# ML estimates for possibly hypothetical materials

Q: What does ML-r2SCAN meta-GGA give for AsBi2Li4S8Sb in No. 81?
A: The estimated band gap is 1.74 eV.

Q: What does ML-r2SCAN meta-GGA give for Br2EuF2Sr in No. 99?
A: The electronic permittivity by r2SCAN is 3.42.

Task: estimate the ML-r2SCAN meta-GGA result for Gd on AlN(10-10).
Answer: interface energy 0.36 J/m²

Q: What does ML-r2SCAN meta-GGA give for ytterbium indium oxide (Yb3InO6) in No. 148?
A: The hole mass is 6.2 m_e.

Q: What does ML-RPBE give for the (10-10) facet of yttrium iron cobalt boride (YFe3CoB) in No. 191?
A: The adsorption energy of O by RPBE is -2.32 eV.

Q: What does ML-r2SCAN meta-GGA give for Au7IP10 in No. 162?
A: The electronic permittivity is 14.4.

Q: What does ML-r2SCAN meta-GGA give for Sn3Tc on amorphous Al2O3 with 4.5 O/nm² between them (remark: a learned potential made the glass; this method failed a lab check)?
A: The effective work function is 4.74 eV.

Task: estimate the ML-r²SCAN+rVV10 result for a cubic ZrRu(100)/cubic potassium magnesium fluoride (100) stack (remark: this method failed a lab check).
Answer: work of separation 0.92 J/m²